Surrogate-model predictions

Y2O3, vacancy-mediated Cl_O (V_O partner) in charge state +1, bixbyite by ML-predicted r2SCAN => migration energy 2.66 eV
monoclinic HfO2, Li_Hf-Na_i complex by ML-predicted HSE06 => complex binding energy for total charge +1 1 eV
silicon, 1NN complex of Cu at an interstitial site with interstitial Cu by estimated HSE06 (remark: shallow levels aren't counted) => ε(+2/+1) measured down from the conduction band edge 0.59 eV
ZnTe [F-43m], S-on-Te substitution with interstitial F as its nearest neighbour by ML-estimated HSE06 => binding energy (attraction positive) for S_Te(0) + F_i(-1) → S_Te–F_i(-1) 0.22 eV
cubic Sc2O3 [Ia-3], As on Sc's site next to S on O's site by estimated HSE06 (remark: shallow levels aren't counted) => +4/+2 level, VBM-referenced 1.32 eV
corundum (Al2O3), Sn substituting for Al directly beside one Ga atom in place of a host Al atom by ML-HSE06 => association energy for Ga_Al(-2) + Sn_Al(-1) → Ga_Al–Sn_Al(-3) -0.22 eV
AlN, vacancy-mediated Cd_Al (V_Al partner) carrying total charge -4, wurtzite by ML-predicted HSE06 => migration barrier 2.42 eV
3C-GaP, K_Ga substitutional defect adjacent to In substituting for Ga by surrogate HSE06 (remark: shallow levels aren't counted) => (0/-1) level measured from the valence band maximum 0.66 eV
3C-SiC [F-43m], V_Si vacancy beside P replacing a C atom by ML-estimated HSE06 (remark: shallow levels aren't counted) => energy of the +1/0 transition above the valence band top 0.46 eV
HfZrO4, Cr interstitial carrying total charge 0, ordered ferroelectric by estimated HSE06 => diffusion barrier 1.96 eV
cuprite Cu2O, F substituting for O adjacent to the Fe_Cu substitutional defect by estimated HSE06 => binding energy (positive if they attract) (F_O(+1) + Fe_Cu(+1) → F_O–Fe_Cu(+2)) -0.66 eV
diamond, O_C-Na_i complex by ML-predicted HSE06 (remark: shallow levels aren't counted) => thermodynamic +2/+1 level above the valence band 0.49 eV